## BeK2Po2 (Ibam, No. 72)
ML-r²SCAN+rVV10 results
bulk modulus: 19.4 GPa

## In2MgSr6Zn2 (P4/mmm, No. 123)
ML-DFT-r2SCAN results
bulk modulus: 24.5 GPa

## GaLa (P63/mmc, No. 194)
ML-r²SCAN+D4 results
bulk modulus: 52 GPa

## Mg8Cu3Ni9Ag3Au (P1)
ML-DFT-r2SCAN results
bulk modulus: 111 GPa

## OPtZr2 (I41/amd, No. 141)
ML-DFT-r2SCAN results
bulk modulus: 188 GPa

## CuGe3La (Cmmm, No. 65)
ML-DFT-r2SCAN results
bulk modulus: 88 GPa

## K2O7P2Zn (P42/mnm, No. 136)
ML-DFT-r2SCAN results
bulk modulus: 53 GPa

## Hg5I2SbTe (P-1, No. 2)
ML-r²SCAN+rVV10 results
bulk modulus: 19.4 GPa

## Co2Si3 (P-3m1, No. 164)
ML-DFT (LDA) results
bulk modulus: 218 GPa

## Sr3CrN3 (Cmcm)
ML-DFT-r2SCAN results
bulk modulus: 76 GPa

## H2La2Pd (R-3m, No. 166)
ML-r²SCAN+rVV10 results
bulk modulus: 57 GPa

## PdPt2Sc2 (C2/m, No. 12)
ML-DFT-r2SCAN results
bulk modulus: 147 GPa

## ordered Sc2Se0.5S2.5 (P1, No. 1)
ML-r²SCAN+rVV10 results
bulk modulus: 65 GPa

## InTaTc2 (Fm-3m, No. 225)
ML-DFT-r2SCAN results
bulk modulus: 232 GPa

## Pb17Ga5Zr10O18 (I4/mmm)
ML-DFT-r2SCAN results
bulk modulus: 65 GPa

## AgLuTe2 (P-421m, No. 113)
ML-r²SCAN+rVV10 results
bulk modulus: 50.9 GPa

## AgO4PdRh (P21/m, No. 11)
ML-DFT-r2SCAN results
bulk modulus: 108 GPa

## GaN2Ti (R-3m, No. 166)
ML-DFT (LDA) results
bulk modulus: 267 GPa

## AlIr3Y2 (R-3m, No. 166)
ML-DFT-r2SCAN results
bulk modulus: 174 GPa

## AlBaMg4 (P-6m2, No. 187)
ML-DFT-r2SCAN results
bulk modulus: 33.4 GPa

## N12U7 (R-3, No. 148)
ML-DFT-r2SCAN results
bulk modulus: 197 GPa

## IrSi4Zn (I4/mcm, No. 140)
ML-DFT-r2SCAN results
bulk modulus: 147 GPa

## B9Co21Nb2Ti2 (Ima2, No. 46)
ML-DFT-r2SCAN results
bulk modulus: 251 GPa

## Au2Co5 (C2/m, No. 12)
ML-DFT-r2SCAN results
bulk modulus: 177 GPa